Output of a DFT surrogate (not first-principles results).

Crystal & Symmetry & System & Theory & Remark & Result \\
\hline
W2CS2 & R-3m & (0001) surface & ML-r2SCAN+rVV10 & - & vacuum work function 5.44 eV \\
(100) Ba3 Mg1 Sn3 Sr3 Ti2 surface & Pn$\bar{3}$ & - & ML-r²SCAN & - & surface energy γ 0.54 J/m^2 \\
SrFeNiSi2 & I-4m2 & neutral Sr vacancy, Sr-rich & ML-r²SCAN & - & defect formation energy 3.43 eV \\
(001) Nb4 Ta3 surface & Fmmm & - & ML-r²SCAN & - & vacuum work function 4.63 eV \\
Bi1 Na1 S5 Se5 Si1 & P$\bar{1}$ & - & ML-HSE06 with spin-orbit coupling & - & predicted band-gap energy 2.02 eV \\
Bi2 P3 Sb3 & R3m & - & ML-r2SCAN+rVV10 & - & ΔH$_f$ 0.06 eV per atom \\
MgGeAsS & R3m & Ge on Mg's site, in the growth that favours it most & ML-r2SCAN with HSE06 band edges & further charges may be stable & midgap formation energy 0.82 eV \\
Al1 Ni4 Pd2 Y3 & P$\bar{4}$m2 & - & ML-r²SCAN & - & ΔH$_f$ -0.56 eV per atom \\
(110) Ag1 Au1 Zn1 Zr1 surface & F$\bar{4}$3m & - & ML-r²SCAN & - & vacuum work function 4.28 eV \\
Ba3 Bi1 O6 Pb1 & R$\bar{3}$ & - & ML-HSE & - & optical permittivity ε$_{opt}$ 4.96 \\
Cr1 Ru2 Zr4 & Cmcm & neutral ruthenium vacancy, ruthenium chemical potential at its upper limit & ML-r²SCAN & - & defect formation energy 2.68 eV \\
amorphous Ta78W22 oxide & - & - & ML-r2SCAN with HSE06's shift & a learned potential made the glass; this method failed a lab check & predicted Tauc optical gap 4.24 eV \\
(BaO)$_{0.718}$(Al$_2$O$_3$)$_{0.105}$(SrO)$_{0.177}$ glass & - & - & ML-r2SCAN+rVV10 & a learned potential made the glass & gravimetric density 5.11 g/cm3 \\
InP$_{0.875}$As$_{0.125}$/GaP$_{0.375}$As$_{0.625}$ heterojunction, strained to InP (001) & - & - & ML-HSE06+SOC & this method failed a lab check & conduction band discontinuity ΔE$_c$ (positive if higher in the second layer) 0.14 eV \\
FeB$_4$/AlN(000$\bar{1}$) interface & - & - & ML-r2SCAN with HSE06 band edges & this method failed a lab check & n-type Schottky barrier height 1.56 eV \\
Au & Fm$\bar{3}$m & ruthenium dissolved at low concentration & ML-r²SCAN & - & heat of solution ΔH$_{sol}$ from the pure element 1.41 eV \\